β-Al0.25Ga1.75O3/β-Al0.75In0.5Ga0.75O3 on β-Al0.25In0.5Ga1.25O3(010)
functional: an ML model of a dielectric-dependent hybrid+SOC
remark: this method failed a lab check
hole barrier from the first layer into the second: 0.06 eV

NaSbO3/Ba0.5Pb0.5TiO3 on KNbO3(001)
functional: an ML model of a dielectric-dependent hybrid+SOC
remark: this method failed a lab check
hole barrier from the first layer into the second: -1.45 eV